Approximate values from a learned model.

compound; theory; remark; result
KSb0.75Ta0.25O3/LaIn0.75Al0.25O3 heterostructure (substrate: SrHfO3(001)); an ML model of a dielectric-dependent hybrid with spin–orbit coupling; this method failed a lab check; valence band lineup (KTa0.25Sb0.75O3 measured from LaAl0.25In0.75O3) -0.41 eV
β-Al1.25In0.25Ga0.5O3/β-Ga1.5Al0.5O3 heterostructure (substrate: β-Al1.5In0.25Ga0.25O3(−201)); an ML model of a dielectric-dependent hybrid with spin–orbit coupling; this method failed a lab check; valence band lineup (β-Al1.25In0.25Ga0.5O3 measured from β-Al0.5Ga1.5O3) -0.04 eV
KTa0.25Nb0.75O3/K0.5Na0.5Ta0.5Sb0.5O3 on SrTiO3(001); an ML model of a dielectric-dependent hybrid with spin–orbit coupling; this method failed a lab check; valence band lineup (KTa0.25Nb0.75O3 measured from K0.5Na0.5Ta0.5Sb0.5O3) 0.56 eV
lanthanum indate/strontium zirconate heterostructure (substrate: BaTiO3(001)); an ML model of a dielectric-dependent hybrid with spin–orbit coupling; this method failed a lab check; valence band lineup (LaInO3 measured from SrZrO3) 0.75 eV